Machine-learning estimates, not calculations

estimated hybrid DFT (HSE06) gives Be on Si's site next to Ga on Si's site in 3C-SiC in F-43m a binding energy (positive if they attract) (Be_Si(-2) + Ga_Si(-1) → Be_Si–Ga_Si(-3)) of -1.05 eV.
ML-predicted hybrid DFT (HSE06) gives the O_{S}-Hf_{Mo} complex in 2H-MoS2 a binding energy (positive if they attract) (Hf_Mo(0) + O_S(0) → Hf_Mo–O_S(0)) of 0.56 eV.